Task: estimate the ML-r2SCAN+rVV10 result for a neutral S vacancy in Sc9Cu3GeSe9S7 in Ima2 (S-rich).
Answer: defect formation energy 3.91 eV

Q: What does ML-r²SCAN give for Ta3Mn3Ge6Pd14Pt2 in P-3?
A: The predicted VBM–CBM gap is 0.00 eV.

Task: estimate the ML-r2SCAN+rVV10 with HSE06 band edges result for the ML WSSe (Se side down)/HfSiS interface (remark: this method failed a lab check).
Answer: barrier height Φ$_{Bn}$ 1.48 eV

Task: estimate the ML-r²SCAN result for hexagonal Y$_3$Pd$_2$In$_3$ in P$\bar{6}$2m.
Answer: G 33.8 GPa

Task: estimate the ML-HSE result for LuV16B7O56 in P-1.
Answer: predicted VBM–CBM gap 2.49 eV

Q: What does ML-r2SCAN+rVV10 give for amorphous Ta72Fe28 oxide (remark: a learned potential made the glass)?
A: The density (d) is 7.18 g/cc.

Task: estimate the ML-r2SCAN+U result for rhombohedral Cs$_2$U$_3$MnV$_3$O$_{16}$ in R$\bar{3}$c (at 300 K).
Answer: isotopically pure lattice thermal conductivity 1.90 W m-1 K-1

Task: estimate the ML-r2SCAN+rVV10 with HSE06 band edges result for monolayer MoSi2N4 on TiTe2 (remark: this method failed a lab check).
Answer: barrier height Φ$_{Bn}$ 1.36 eV

Q: What does ML-r2SCAN with HSE06's shift give for amorphous bismuth silicon oxynitride (Bi$_{0.88}$Si$_{0.12}$O$_{0.863}$N$_{0.465}$) (remark: a learned potential made the glass; this method failed a lab check)?
A: The predicted optical band gap (Tauc) is 2.46 eV.

Task: estimate the ML-r²SCAN result for the (0001) facet of rhombohedral MgSiO$_3$ in R$\bar{3}$.
Answer: specific surface energy 1.23 J m⁻²

Q: What does ML-r²SCAN give for monoclinic BaPd$_4$N in C2?
A: The predicted VBM–CBM gap is 0.00 eV.

Q: What does ML-DD-RSH-CAM give for the F$_\text{Se}$ defect in hexagonal GaSe in P6$_3$/mmc (remark: further charges may be stable)?
A: The (0/-) CTL above the VBM is 1.14 eV.

Q: What does ML-r2SCAN+rVV10 with HSE06 band edges give for the In$_\text{Ba}$ defect in monoclinic Ba$_3$In$_2$P$_4$ in C2/c (remark: further charges may be stable)?
A: The (+/0) CTL above the VBM is 0.70 eV.

Q: What does ML-r²SCAN give for the diamond (100)–TiNi interface?
A: The interface energy per unit area is 2.85 J m⁻².

Task: estimate the ML-r2SCAN with HSE06 band edges result for the Ge (100)–PtIn$_2$ interface (remark: this method failed a lab check).
Answer: barrier height Φ$_{Bn}$ 0.69 eV

Q: What does ML-r2SCAN+rVV10 give for a rhombohedral SrSn$_2$As$_2$ (0001)/tetragonal CuAlS$_2$ (110) junction, lattice match 2 (remark: this method failed a lab check)?
A: The interfacial work of separation is 0.35 J m⁻².

Task: estimate the ML-r2SCAN+rVV10 with HSE06 band edges result for Fd-3m ZnAl2O4(111) on Fm-3m K2Se(110), fit 2.
Answer: valence-band offset (film minus the substrate) -1.84 eV

Task: estimate the ML-r2SCAN+rVV10 with HSE06 band edges result for fcc Cu (111)/cubic RuS$_2$ (100) (remark: this method failed a lab check).
Answer: barrier height Φ$_{Bn}$ 0.18 eV

Q: What does ML-r2SCAN with HSE06 band edges give for the CdTe (001)–Ni$_3$B interface (remark: this method failed a lab check)?
A: The barrier height Φ$_{Bn}$ is 0.47 eV.

Q: What does ML-r²SCAN give for orthorhombic Ba$_4$Ga$_6$Cu$_2$BiPd$_6$ in Pmm2 (remark: without LO-TO splitting)?
A: The highest Γ-point phonon frequency is 221 cm⁻¹.

Q: What does ML-r2SCAN+rVV10 give for amorphous Te87Si13 oxide (remark: a learned potential made the glass)?
A: The density (d) is 5.27 g/cc.

Q: What does ML-r2SCAN+rVV10 give for a trigonal Ge$_2$As$_2$Te$_5$ (0001)/tetragonal Ga$_2$AsP (100) [zincblende (110)] junction (remark: this method failed a lab check)?
A: The interfacial work of separation is 0.34 J m⁻².

Q: What does ML-r²SCAN give for BaCaCu6 in P3m1?
A: The B$_0$ is 55 GPa.

Task: estimate the ML-r2SCAN+rVV10 result for monoclinic Li$_4$HgCdSn$_2$O$_8$ in Pm.
Answer: G 37.6 GPa